Rough figures, taken from calculations and perturbed at random

{"compound": "bulk hexagonal BN", "system": "Be-on-B substitution as a nearest neighbour of Mg substituting for B", "method": "approximate HSE06", "remark": "Be_B–Mg_B(0) has rearranged away from the named sites", "binding energy, neutral complex from neutral partners [eV]": 1.95}
{"compound": "zinc-blende SiGe", "space_group": "F-43m", "system": "P occupying one Si site with a vacancy left by a missing Ge atom as its nearest neighbour, an ordered alloy", "method": "approximate HSE06", "remark": "P_Si–v_Ge(0) can rearrange into a lower defect; P_Si(+1) can rearrange into a lower defect; v_Ge(-1) can rearrange into a lower defect", "pair binding energy (P_Si(+1) + v_Ge(-1) → P_Si–v_Ge(0)) [eV]": 0.94}
{"compound": "A-La2O3", "system": "N substituting for O next to N in place of one O atom", "method": "approximate HSE06", "remark": "a level of N_O–N_O may be missing", "transition level above valence band (+2/-2) [eV]": 2.94}
{"compound": "4H-SiC", "space_group": "P63mc", "system": "substitutional Ga on the Si site paired with the Ga-on-Si substitution at nearest-neighbour distance", "method": "approximate HSE06", "binding energy (positive if they attract) (Ga_Si(0) + Ga_Si(0) → Ga_Si–Ga_Si(0)) [eV]": 0.2}
{"compound": "ZnO", "space_group": "P63mc", "system": "migration of interstitial Ni, wurtzite, charge +2, unpaired electrons: 2", "method": "approximate r2SCAN", "rate-limiting migration barrier (within the (0 0 1) plane) [eV]": 1.75}
{"compound": "bixbyite Sc2O3", "system": "O monovacancy and the O monovacancy on neighbouring sites", "method": "approximate HSE06", "energy of the +2/+1 transition above the valence band top [eV]": 4.18}
{"compound": "GaAs", "space_group": "F-43m", "system": "N_As–V_As complex in the -1 charge state, zinc-blende", "method": "approximate HSE06", "remark": "The lowest form's or the saddle's largest moves, in the smaller cell and then in HSE06, add up to over 0.8 Å, so HSE06's value is less sure", "activation energy for migration (in all three dimensions) [eV]": 2.36}
{"compound": "bixbyite In2O3", "space_group": "Ia-3", "system": "Zn at a site normally held by In paired with substitutional N on the O site at nearest-neighbour distance", "method": "approximate HSE06", "remark": "at or just beyond a band edge in HSE06", "-1/-2 charge-state transition energy above the VBM [eV]": 2.56}
{"compound": "diamond cubic Si", "system": "Ni at an interstitial site with a single C atom replacing Si as its nearest neighbour", "method": "approximate HSE06", "binding energy (positive if they attract) (Fermi level at the conduction band's bottom) [eV]": 0}
{"compound": "polar orthorhombic HfO2", "system": "Al on Hf's site next to Y on Hf's site", "method": "approximate HSE06", "binding energy (positive if they attract) (Al_Hf(-1) + Y_Hf(-1) → Al_Hf–Y_Hf(-2)) [eV]": -0.19}
{"compound": "w-AlN", "system": "calcium in place of one aluminum atom paired with a vacancy on the aluminum site", "method": "approximate HSE06", "remark": "the host may rearrange around Ca_Al–v_Al(0); Ca_Al–v_Al can rearrange into a lower defect; v_Al can rearrange into a lower defect", "stabilization energy of the pair in Ca_Al(0) + v_Al(0) → Ca_Al–v_Al(0) [eV]": 1.99}
{"compound": "wurtzite GaN", "system": "interstitial Li atom next to Sc occupying one Ga site", "method": "approximate HSE06", "binding energy (Fermi level at mid-gap) [eV]": 0.05}
{"compound": "rhombohedral LaAlO3", "system": "missing O atom beside the Al vacancy", "method": "approximate HSE06", "remark": "the host may rearrange around v_Al–v_O(+1)", "(+1/-1) level measured from the valence band maximum [eV]": 0.91}
{"compound": "CaF2", "space_group": "Fm-3m", "system": "complex of La in place of one Ca atom and Na substituting for Ca", "method": "approximate HSE06", "defect-pair binding energy for La_Ca(0) + Na_Ca(-1) → La_Ca–Na_Ca(-1) [eV]": 0.37}
{"compound": "hafnon (HfSiO4)", "system": "Hf vacancy", "method": "approximate HSE06", "remark": "v_Hf(-4) may not be converged", "CBM-referenced depth of ε(-2/-4) [eV]": 5.32}
{"compound": "α-Al2O3", "system": "Y on the Al sublattice adjacent to La on the Al sublattice", "method": "approximate HSE06", "remark": "some electrons of La_Al–Y_Al(-2) may be the host's own", "stabilization energy of the pair in La_Al(0) + Y_Al(0) + 2 e⁻ → La_Al–Y_Al(-2) [eV]": 0.76}
{"compound": "rutile SnO2", "system": "F on O's site next to N on O's site", "method": "approximate HSE06", "energy released by the reaction F_O(+1) + N_O(-1) → F_O–N_O(0) [eV]": 0.83}
{"compound": "SnO", "system": "+1 state of Cl_O bound to a nearest-neighbour O vacancy, tetragonal", "method": "approximate r2SCAN", "migration enthalpy (within the (0 0 1) plane) [eV]": 1.16}
{"compound": "BeO", "space_group": "P63mc", "system": "B interstitial in the -1 charge state, wurtzite", "method": "approximate r2SCAN", "long-range migration barrier (within the (0 0 1) plane) [eV]": 0.85}
{"compound": "HfZrO4", "space_group": "Pc", "system": "migration of interstitial nitrogen, ordered ferroelectric, charge -3", "method": "approximate r2SCAN", "activation energy for migration (along [1 0 0]) [eV]": 1.74}
{"compound": "rhombohedral YOF", "system": "interstitial Au atom [+1]", "method": "approximate HSE06", "migration barrier (within the (0 0 1) plane) [eV]": 1.84}
{"compound": "β-Si3N4", "space_group": "P63/m", "system": "O substituting for N as a nearest neighbour of a vacant N site", "method": "approximate HSE06", "fixed-charge binding energy for O_N(+1) + v_N(-1) → O_N–v_N(0) [eV]": 1.57}
{"compound": "W", "system": "Au on the W site paired with a W vacancy, bcc", "method": "approximate r2SCAN", "migration barrier (in all three dimensions) [eV]": 1.73}
{"compound": "α-quartz SiO2", "system": "F at a site normally held by O in the first coordination shell of C occupying one Si site", "method": "approximate HSE06", "remark": "the host may rearrange around F_O(0)", "binding energy, neutral complex from neutral partners [eV]": 2.49}
{"compound": "bulk 2H-MoS2", "system": "N on S's site next to Ta on Mo's site", "method": "approximate HSE06", "binding energy of the complex formed via N_S(0) + Ta_Mo(-1) → N_S–Ta_Mo(-1) [eV]": 0.14}
{"compound": "zinc-blende GaSb", "system": "Zn_Ga-V_Ga pair", "method": "approximate HSE06", "complex binding energy with E_F at mid-gap [eV]": -0.46}
{"compound": "rock-salt MgO", "system": "one Ga atom in place of a host Mg atom with B on the Mg sublattice as its nearest neighbour", "method": "approximate HSE06", "association energy for B_Mg(+1) + Ga_Mg(+1) → B_Mg–Ga_Mg(+2) [eV]": 0.2}
{"compound": "zinc-blende ZnTe", "system": "Cl occupying one Te site as a nearest neighbour of a vacancy on the Te sublattice", "method": "approximate HSE06", "remark": "the host may rearrange around Cl_Te–v_Te(+1)", "energy of the +3/+1 transition above the valence band top [eV]": 0.95}
{"compound": "diamond-cubic Ge", "space_group": "Fd-3m", "system": "first-neighbour pair formed by one S atom in place of a host Ge atom and Bi substituting for Ge", "method": "approximate HSE06", "charge transition level (+1/-1) below the conduction band minimum [eV]": -0.22}
{"compound": "cubic Y2O3", "space_group": "Ia-3", "system": "H_i defect and one Ge atom in place of a host Y atom on neighbouring sites", "method": "approximate HSE06", "energy gain upon Ge_Y(-1) + H_i(-1) → Ge_Y–H_i(-2) [eV]": -0.46}
{"compound": "Y3Al5O12", "space_group": "Ia-3d", "system": "interstitially diffusing Zr in charge state +2, garnet", "method": "approximate r2SCAN", "remark": "At the highest saddle the closed shell isn't the lowest electronic state; If the spin changes on the way, to 2 unpaired electrons, the barrier in r2SCAN could be as low as 1.94 eV; If the spin changes on the way, to 2 unpaired electrons, the barrier in HSE06 could be as low as 2.12 eV", "migration barrier (in all three dimensions) [eV]": 2.21}
{"compound": "CuAu-type InGaAs2", "system": "nearest-neighbor pair of Te substituting for As and substitutional Be on the Ga sublattice, an ordered alloy", "method": "approximate HSE06", "binding energy (positive if they attract) (Fermi level at mid-gap) [eV]": 0.38}